Estimates for ideal, clean interfaces

We ran estimated r²SCAN+rVV10 on cubic ZnTe(110) deposited on cubic InP(100) and found that its work of separation W_sep is 0.7 J m⁻².

We ran estimated r²SCAN+rVV10 on Pm-3m ZrRh3(110) on I-42d CuInSe2(110) (remark: this method failed a lab check: work of separation) and found that its work of separation W_sep is 2.6 J m⁻².

We ran estimated r²SCAN+rVV10 on cubic Fe3Al(111) deposited on orthorhombic CaAg(001) and found that its work of separation W_sep is 2.3 J m⁻².

When cubic TiRe(111) deposited on trigonal Sm2O2Se(01-11) is calculated with estimated r²SCAN+rVV10 (remark: this method failed a lab check: work of separation), the work of separation W_sep is 2.1 J m⁻².

We ran estimated r²SCAN+rVV10 on hexagonal BaAg5(11-21) deposited on cubic LuRh2(100) and found that its work of separation W_sep is 2.6 J m⁻².

We ran estimated r²SCAN+rVV10 on orthorhombic V3B4(112) deposited on cubic CdS(111)A (remark: this method failed a lab check: work of separation) and found that its work of separation W_sep is 1.5 J m⁻².

When cubic TiC(100) deposited on orthorhombic LaAsTe(100) is calculated with estimated r²SCAN+rVV10 (remark: this method failed a lab check: work of separation), the work of separation W_sep is 0.7 J m⁻².

When P63/mcm Ti5Si3(10-10) on Fd-3m ZrW2(100) is calculated with estimated r²SCAN+rVV10, the work of separation W_sep is 4.4 J m⁻².

When cubic Pd(110) deposited on rhombohedral PtTe(0001) is calculated with estimated r²SCAN+rVV10, the work of separation W_sep is 2.2 J m⁻².

When tetragonal MoB(001) deposited on orthorhombic AlGaN2(010) [wurtzite (10-10)] is calculated with estimated r²SCAN+rVV10 (remark: this method failed a lab check: work of separation), the work of separation W_sep is 2.1 J m⁻².

We ran estimated r²SCAN+rVV10 on P21/m MoTe2(001) on R3m KBrO3(11-20) (remark: this method failed a lab check: work of separation) and found that its work of separation W_sep is 0.2 J m⁻².

When Fe(110) on a TiSi2(001) (C49 structure) substrate is calculated with estimated r²SCAN+rVV10 (remark: this method has passed no lab check, and failed one on pairs that react), the work of separation W_sep is 4 J m⁻².